These calculated values have been blurred a little, so none is exact

## diamond (C), P_C–Si_C complex
approximate hybrid DFT (HSE06) results
charge-state transition level (+1/-1) referenced to the VBM: 4.18 eV

## m-HfO₂, Sc_Hf–Cuᵢ complex
approximate hybrid DFT (HSE06) results
charge-state transition level (+1/0) referenced to the VBM: 2.91 eV

## h-BN [P63/mmc], Be on B's site next to C on N's site
approximate hybrid DFT (HSE06) results
charge-state transition level (+1/0) referenced to the VBM: 0.72 eV

## 4H-SiC [P63mc], Sc on Si's site next to a vacancy of C
approximate hybrid DFT (HSE06) results
E_bind (energy released on pairing) for Sc_Si⁻¹ + v_C⁺² → (Sc_Si-v_C)⁺¹: 2.28 eV